Estimates for ideal, clean interfaces

R-3c LaAlO3 (01-12) on a Pna21 ZnGeN2 (010) substrate by ML-predicted r2SCAN+rVV10 -> work of separation 2.1 J/m²
Fm-3m HfC (100) on a Pbam Ca2SnO4 (101) substrate by ML-predicted r2SCAN+rVV10 (remark: this method failed a lab check: work of separation) -> work of separation 1.31 J/m²
Pa-3 RuTe2 (100) on a R-3m Ba2PCl (10-14) substrate by ML-predicted r2SCAN+rVV10 -> work of separation 0.73 J/m²
Fm-3m Ir(110) on Pm-3m HfIr3(111) by ML-predicted r2SCAN+rVV10 -> work of separation 5.18 J/m²
P63/mmc La(0001) on Im-3m K(111) by ML-predicted r2SCAN+rVV10 -> work of separation 0.58 J/m²
R-3m Sb2Te3 (0001) on a P4/nmm Ba2OTe (001) substrate by ML-predicted r2SCAN+rVV10 -> work of separation 0.36 J/m²
Pm-3m Ca3SnO (110) on an I-42d AgAlTe2 (101) substrate by ML-predicted r2SCAN+rVV10 -> work of separation 1.19 J/m²
Fm-3m HfN (100) on a P-6m2 ZrTe (11-20) substrate by ML-predicted r2SCAN+rVV10 -> work of separation 1.63 J/m²
Im-3m Li (110) on a Pmn21 Cu2CdSiSe4 (010) substrate by ML-predicted r2SCAN+rVV10 (remark: this method failed a lab check: work of separation) -> work of separation 0.92 J/m²
Ce(111) on ZnWO4(010) (wolframite structure) by ML-predicted r2SCAN+rVV10 (remark: this method failed a lab check: a work of adhesion's change between two substrates) -> work of separation 2.04 J/m²
Immm Ti3B4 (001) on a P4/mmm MnPt (110) substrate by ML-predicted r2SCAN+rVV10 -> work of separation 3.63 J/m²
P-6m2 ZrTe (10-10) on a Fd-3m C (111) substrate by ML-predicted r2SCAN+rVV10 (remark: this method failed a lab check: work of separation) -> work of separation 2.19 J/m²
Fm-3m LuS (100) on a Pnnm PtO2 (010) substrate by ML-predicted r2SCAN+rVV10 (remark: this method failed a lab check: work of separation) -> work of separation 5.03 J/m²
Zr(0001) on Al-ended Ti2AlN(0001) (211 MAX structure) by ML-predicted r2SCAN+rVV10 (remark: this method has passed no lab check, and failed one on pairs that react) -> work of separation 3.41 J/m²
Pnma TiSi(001) on Im-3m Li(100) by ML-predicted r2SCAN+rVV10 -> work of separation 1.77 J/m²
Fm-3m Pd (111) on a Fm-3m HfO2 (111) substrate by ML-predicted r2SCAN+rVV10 (remark: this method failed a lab check: work of separation) -> work of separation 1.23 J/m²
I4/m Ti5Se4 (110) on a Pm-3n Mo3Si (100) substrate by ML-predicted r2SCAN+rVV10 -> work of separation 1.95 J/m²
Im-3m K (111) on a Pm-3n Nb3Te (111) substrate by ML-predicted r2SCAN+rVV10 -> work of separation 0.82 J/m²
Fm-3m Co(110) on Pbcn MgNb2O6(010) by ML-predicted r2SCAN+rVV10 (remark: this method failed a lab check: work of separation) -> work of separation 1.58 J/m²
I41md NbAs (101) on a R-3m Ba2PCl (0001) substrate by ML-predicted r2SCAN+rVV10 (remark: this method failed a lab check: work of separation) -> work of separation 0.84 J/m²
R-3m RbYS2 (0001) on a R-3m Bi2Se3 (0001) substrate by ML-predicted r2SCAN+rVV10 -> work of separation 0.26 J/m²
R-3m KLaO2 (10-14) on a Pnma YCuS2 (101) substrate by ML-predicted r2SCAN+rVV10 -> work of separation 0.86 J/m²
I4/mmm TiH2 (112) on a P4/mmm PdHg (111) substrate by ML-predicted r2SCAN+rVV10 -> work of separation 2.5 J/m²
Pm-3m ScPt (110) on a Fm-3m Mg2Si (110) substrate by ML-predicted r2SCAN+rVV10 (remark: this method failed a lab check: work of separation) -> work of separation 2.34 J/m²
Imma BaAg2 (011) on a P21/c Mg3P2O8 (011) substrate by ML-predicted r2SCAN+rVV10 (remark: this method failed a lab check: work of separation) -> work of separation 0.66 J/m²
Pm-3m LiTl (100) on a P63/mmc Ta3AlC2 (0001) substrate by ML-predicted r2SCAN+rVV10 -> work of separation 2.41 J/m²
C2/m TaSb2 (10-1) on a Fm-3m NdTe (100) substrate by ML-predicted r2SCAN+rVV10 -> work of separation 1.02 J/m²
Im-3m Ta (110) on a P-43n Ag3PO4 (100) substrate by ML-predicted r2SCAN+rVV10 (remark: this method failed a lab check: work of separation) -> work of separation 3.6 J/m²
Pn-3m SiC2N4(100) on P4/nmm SrHBr(001) by ML-predicted r2SCAN+rVV10 -> work of separation 0.5 J/m²
C2/m TaTe2 (20-1) on a Pm-3m TiRe (100) substrate by ML-predicted r2SCAN+rVV10 -> work of separation 1.98 J/m²
I4/mcm Cr5B3 (101) on a Fd-3m ZrMo2 (110) substrate by ML-predicted r2SCAN+rVV10 -> work of separation 5.3 J/m²
Pbam Ca2SnO4(010) on F-43m GaN(110) by ML-predicted r2SCAN+rVV10 -> work of separation 2.33 J/m²